Output of a DFT surrogate for possibly hypothetical materials

* 1L MoSi2N4/Td-MoTe2 interface: ML-r²SCAN+rVV10 unrelaxed work of separation 0.27 J/m²